{"compound": "RbLuBeS3", "space_group": "Cmcm", "system": "(110) surface", "method": "ML-DFT (r2SCAN)", "adsorption energy of H by r2SCAN [eV]": 1.51}
{"compound": "La2CoAgSn2(10-12) slab", "space_group": "P3m1, trigonal", "method": "ML-RPBE", "adsorption energy of C by RPBE [eV]": 2.24}
{"compound": "Pt5InGe(112) slab", "space_group": "P4/mmm, tetragonal", "method": "ML-DFT (r2SCAN)", "adsorption energy of H by r2SCAN [eV]": -0.76}
{"compound": "TiV2", "space_group": "Fd-3m", "system": "(110) surface", "method": "ML-RPBE", "adsorption energy of O by RPBE [eV]": -3.02}
{"compound": "WC-type RuB(11-22) slab", "method": "an ML model of the study of adsorption in HSE06 (starting from r2SCAN's structures)", "adsorption energy of H by HSE06 [eV]": -0.65}
{"compound": "RhBe", "space_group": "Pm-3m", "system": "(110) surface", "method": "ML-RPBE", "adsorption energy of C by RPBE [eV]": 1.85}
{"compound": "Y9Mg2InN3(11-20) slab", "space_group": "R-3c, rhombohedral", "method": "ML-DFT (r2SCAN)", "adsorption energy of H by r2SCAN [eV]": -1.15}
{"compound": "Li4MgZr3N6(010) slab", "space_group": "Cm, monoclinic", "method": "ML-DFT (r2SCAN)", "adsorption energy of OH by r2SCAN [eV]": -1.19}